Rough figures, taken from calculations and perturbed at random

Within approximate hybrid DFT (HSE06), Ti on Si's site next to a vacancy of C in 4H-SiC (space group P63mc) is found to have a binding energy ((Ti<sub>Si</sub>-Va<sub>C</sub>)<sup>2-</sup> formed from Ti<sub>Si</sub><sup>0</sup> + Va<sub>C</sub><sup>2-</sup>, positive if bound) of 3.36 eV.

The (Li<sub>Ga</sub>–As<sub>N</sub>) defect complex in wurtzite GaN (space group P6<sub>3</sub>mc, hexagonal) was studied in approximate hybrid DFT (HSE06) (remark: As_N–Li_Ga can rearrange into a lower defect), where its binding energy ((As<sub>N</sub>-Li<sub>Ga</sub>)<sup>1-</sup> formed from As<sub>N</sub><sup>0</sup> + Li<sub>Ga</sub><sup>1-</sup>, positive if bound) equals 1.25 eV.

Within approximate hybrid DFT (HSE06), the (Ti<sub>Al</sub>–Ge<sub>Al</sub>) defect complex in wurtzite AlN is found to have a binding energy ((Ge<sub>Al</sub>-Ti<sub>Al</sub>)<sup>1-</sup> formed from Ge<sub>Al</sub><sup>1-</sup> + Ti<sub>Al</sub><sup>0</sup>, positive if bound) of 0.77 eV.

Within approximate hybrid DFT (HSE06), the (Ca<sub>Ga</sub>–Be<sub>Ga</sub>) defect complex in monoclinic Ga<sub>2</sub>O<sub>3</sub> is found to have a binding energy (neutral defects, positive if bound) of 1.25 eV.

Within approximate hybrid DFT (HSE06), the (H<sub>i</sub>–Va<sub>O</sub>) defect complex in wurtzite BeO is found to have a binding energy ((Va<sub>O</sub>-H<sub>i</sub>)<sup>3-</sup> formed from Va<sub>O</sub><sup>2-</sup> + H<sub>i</sub><sup>1-</sup>, positive if bound) of 0.89 eV.

Within approximate hybrid DFT (HSE06), the (W<sub>Hf</sub>–C<sub>O</sub>) defect complex in ordered Hf<sub>0.5</sub>Zr<sub>0.5</sub>O<sub>2</sub> (space group Pc, monoclinic) (an ordered alloy) (remark: some electrons of C_O–W_Hf(-5) may be the host's own; some electrons of W_Hf(-3) may be the host's own) is found to have a binding energy ((C<sub>O</sub>-W<sub>Hf</sub>)<sup>5-</sup> formed from C<sub>O</sub><sup>2-</sup> + W<sub>Hf</sub><sup>3-</sup>, positive if bound) of -0.3 eV.

The (Va<sub>Ga</sub>–Be<sub>Ga</sub>) defect complex in cubic GaAs was studied in approximate hybrid DFT (HSE06) (remark: Be_Ga–v_Ga can rearrange into a lower defect; v_Ga can rearrange into a lower defect), where its binding energy ((Be<sub>Ga</sub>-Va<sub>Ga</sub>)<sup>1-</sup> formed from Be<sub>Ga</sub><sup>1-</sup> + Va<sub>Ga</sub><sup>0</sup>, positive if bound) equals -0.13 eV.

Within approximate hybrid DFT (HSE06), the (H<sub>i</sub>–Mg<sub>Sc</sub>) defect complex in bixbyite Sc<sub>2</sub>O<sub>3</sub> is found to have a binding energy (neutral defects, positive if bound) of 5.28 eV.